Estimates, from a fitted model

# ML-estimated modulus of rigidity [GPa]; ML-estimated formation enthalpy [eV/atom]
Bi2O8RuW | 51 -1.60
La2Ti0.3CoIr0.7O6 | 47.2 -2.67
TmS2 | 48.5 -1.92
NiCu0.04B1.93 | 115 -0.18
Mg2Si0.49Sn0.3Ge0.2Bi0.01 | 41.9 -0.27
LaH6C3O9 | 13.9 -1.53
GeRh3 | 83 -0.36
TiIn0.49C0.49 | 98 -0.74
Ni6Sn5 | 56 -0.29
CoPrSn3 | 37.7 -0.51
Ca3Lu4O9 | 67 -3.63
Mn2Pt4Rh | 95 -0.37
Co1.86Ni0.14Zn11 | 51 -0.12
CaO5SiSr2 | 54 -3.37
Eu2S3 | 33.7 -2.18
Ti3Al1.1N0.054C1.746 (P63/mmc) | 123 -0.83
CORhTi3 (P63/mmc) | 99 -1.43
Al3GePd13 | 64 -0.60
Cu2Ga0.2Si0.8Se3 | 24.8 -0.40
Ga2NbO8Ta | 82 -2.69
Mn3Zr | 67 -0.20
Cs2Hg3S8Si2 | 11.6 -0.82
HfAg0.25O0.75 | 77 -2.08
Ba0.92Ni4Sb5.4Sn6.6 | 43.3 -0.32
Ni4Sb10.71Sn1.29 | 40.4 -0.19
Mg0.96Mn0.04O2H2 | 36.7 -1.89
Al2V (P6/mmm) | 82 -0.24
Cd6F34Zn11 | 32.2 -2.54
Al2CdNd2O7 | 92 -3.28
GaMn2Sb2 | 25.6 -0.17
Li2.8Al0.2 | 5.5 -0.02
Ba0.92Ni4Sn6.28Sb5.72 | 44.2 -0.32